Surrogate-model predictions for possibly hypothetical materials (not calculations).

Compound & Symmetry & System & Functional & Remark & Result \\
\hline
Sn$_2$Zn$_2$Sr & No. 139 & - & ML-r2SCAN & - & plasma frequency ω$_p$ 5.0 eV \\
Gd5Mo2O12 & Cmc21 & at 300 K & ML-r2SCAN+U & - & isotopically pure κ$_{ph}$ 5 W m⁻¹ K⁻¹ \\
CoLiF$_4$ & No. 109 & - & ML-r2SCAN+U & - & shear modulus of elasticity 38 GPa \\
Pd$_5$LiLa$_4$ & No. 123 & - & ML-r2SCAN & - & plasma frequency ω$_p$ 4.2 eV \\
a-GaSbSe (atomic ratio Ga:Sb:Se = 9:21:70) & - & - & ML-r2SCAN & a learned potential made the glass & static k value 20 \\
vanadium digermanide–boron arsenide (110) interface & - & - & ML-r2SCAN & - & interfacial energy γ 1.4 J/m² \\
GaIn$_7$Te$_9$O$_{29}$ & No. 176 & point defect Ta$_\text{Te}$, in the growth that favours it most & ML-r2SCAN with HSE06 band edges & further charges may be stable & midgap formation energy 1.9 eV \\
NdGa$_2$(0001) [P6/mmm]/strontium selenide (100) [Fm$\bar{3}$m] contact & - & - & ML-r2SCAN+rVV10 with HSE06 band edges & this method failed a lab check; 4f levels left out & Schottky barrier to the conduction band 0.2 eV \\
Pt$_3$Lu$_2$Si$_5$ & No. 36 & (100) slab & ML-r2SCAN & - & workfunction 4.4 eV \\
CrLa$_2$CaO$_6$ & No. 2 & - & ML-r2SCAN+U & - & K$_0$ 142 GPa \\
ScCoO$_3$ & No. 161 & - & ML-r2SCAN & without LO-TO splitting & highest phonon wavenumber at q = 0 (without LO–TO splitting) 681 1/cm \\
Ca$_3$Zn$_{11}$Cu$_8$Sb$_2$Rh & No. 82 & - & ML-r2SCAN, quasi-harmonic to first order & - & average linear CTE at 300 K (r2SCAN) 18 ppm/°C \\
cadmium germanium phosphide (CdGeP$_2$) & No. 122 & point defect Ge$_\text{Cd}$ & ML-DD-RSH-CAM & further charges may be stable & (+/0) defect level above the top of the valence band 1.0 eV \\
niobium nitride (100)/monolayer tin disulfide & - & - & ML-r2SCAN+rVV10 with HSE06 band edges & this method failed a lab check & Schottky barrier to the conduction band 0.2 eV \\
calcium zirconium oxide (CaZrO$_3$) & No. 194 & - & ML-r2SCAN & - & conduction-band effective mass 0.7 m0 \\
PdBe$_2$Cl$_6$ & No. 2 & - & ML-optB86b-vdW & - & ΔH$_f$ -1.2 eV atom⁻¹ \\